Estimated by a model fitted to DFT

[surrogate HSE06] α-Al2O3 [R-3c], Cr atom at an interstitial site beside C replacing an O atom: binding energy of the +5 complex = -0.89 eV
[ML-HSE06] diamond cubic Si, palladium atom occupying a silicon site next to a Se_Si substitution: E_B (neutral) = 1.53 eV